Task: estimate the ML-r2SCAN result for an Y5Sn3/InAlAs2 (110) stack.
Answer: interface energy -0.78 J/m²

Q: What does ML-r2SCAN give for the crystalline WZrN2/a-ZrO2 interface (remark: a learned potential made the glass; this method failed a lab check)?
A: The effective work function is 4.16 eV.

Q: What does ML-r2SCAN give for the (110) surface of PtBe (P213)?
A: The work function is 4.98 eV.

Task: estimate the ML-r²SCAN+rVV10 with HSE06 band edges result for Al at the Mg position in K2CaMg4In12Te3P14 (Cm) (remark: further charges may be stable).
Answer: transition level above valence band (+1/0) 1.42 eV

Task: estimate the ML-HSE06 result for the (110) surface of NiRhF5 (C2/c) (from the bulk band edges).
Answer: ionization energy 8.98 eV

Q: What does ML-r2SCAN give for a Hf3Ge2/4H-SiC (0001) stack?
A: The interface energy is 1.82 J/m².

Q: What does ML-r²SCANh give for NiInSeS (I212121) (remark: without LO-TO splitting)?
A: The top optical phonon is 320 cm-1.

Task: estimate the ML-r²SCAN+rVV10 result for ML molybdenum ditelluride supported on scandium (10-10).
Answer: unrelaxed work of separation 1.84 J/m²

Task: estimate the ML-r²SCAN+U result for the (010) surface of CaNiAs2O7 (P-1).
Answer: ionization energy 7.53 eV

Task: estimate the ML-r2SCAN result for Zr6C2N3 (P-31m).
Answer: bulk modulus 210 GPa

Task: estimate the ML-r2SCAN result for Nb7MoN12 (Pm).
Answer: shear modulus 177 GPa

Task: estimate the ML-r²SCAN with HSE06 band edges result for a S antisite on the Ge site in Rb2GeS3 (C2/m) (remark: further charges may be stable).
Answer: transition level above valence band (+1/0) 0.82 eV